Formula & Method & Remark & Interface separation energy [J/m2] \\
\hline
Cmcm BaPd(010) on Pm-3m AuZn(110) & ML-r²SCAN+rVV10 & this method failed a lab check & 1.48 \\
monoclinic MoO$_{2}$(010)/monoclinic Y$_{2}$SiO$_{5}$(10$\bar{1}$) interface & ML-r²SCAN+rVV10 & this method failed a lab check & 1.24 \\
rhombohedral PtTe(0001)/trigonal Se(10$\bar{1}$0) interface & ML-r²SCAN+rVV10 & this method failed a lab check & 0.31 \\
cubic LuPd(110)/olivine-type Ca$_{2}$GeO$_{4}$(100) interface & ML-r²SCAN+rVV10 & this method failed a lab check & 1.35 \\
cubic Laves phase YNi$_{2}$(110)/hexagonal TaB$_{2}$(10$\bar{1}$1) interface & ML-r²SCAN+rVV10 & this method failed a lab check & 3.49 \\
orthorhombic Cu$_{2}$SnTe$_{3}$(010)/cubic BN(110) interface & ML-r²SCAN+rVV10 & this method failed a lab check & 0.23 \\
delafossite PtCoO$_{2}$(11$\bar{2}$0)/orthorhombic W$_{2}$C(101) interface & ML-r²SCAN+rVV10 & this method failed a lab check & 3.89 \\
orthorhombic PdF$_{4}$(010)/rhombohedral LiTaO$_{3}$(11$\bar{2}$0) interface & ML-r²SCAN+rVV10 & this method failed a lab check & 1.52 \\
trigonal CaMg$_{2}$N$_{2}$(0001)/monoclinic NdSe$_{2}$(100) interface & ML-r²SCAN+rVV10 & this method failed a lab check & 0.57 \\
hexagonal Mg(0001)/trigonal SiO$_{2}$(10$\bar{1}$0) interface, lattice match 2 & ML-r²SCAN+rVV10 & this method failed a lab check & 2.31 \\
β-PbF$_{2}$(110)/cubic CoSi(100) interface & ML-r²SCAN+rVV10 & this method failed a lab check & 0.92 \\
P-62m TaN(10-11) on Pnna GeAsSe(001) & ML-r²SCAN+rVV10 & this method failed a lab check & 1.22 \\
NaCl-type LaBi(100)/rhombohedral Bi$_{2}$Se$_{3}$(0001) interface & ML-r²SCAN+rVV10 & this method failed a lab check & 0.54 \\
rhombohedral ZnPtF$_{6}$(01$\bar{1}$2)/monoclinic ZrO$_{2}$(111) interface, lattice match 2 & ML-r²SCAN+rVV10 & this method failed a lab check & 0.94 \\
Fm-3m HfO2(111) on R-3c Ti2O3(0001) & ML-r²SCAN+rVV10 & this method failed a lab check & 1.66 \\
rhombohedral Ca$_{2}$PI(10$\bar{1}$4)/cubic BN(110) interface & ML-r²SCAN+rVV10 & this method failed a lab check & 0.55 \\